Properties predicted by machine learning for real and hypothetical materials (not calculations).

ML-r2SCAN+rVV10 predicts that CdCl₂(0001) [R3̄m] grown on VH₂(111) [Fm3̄m] has a minimum interfacial distance of 3.08 Å.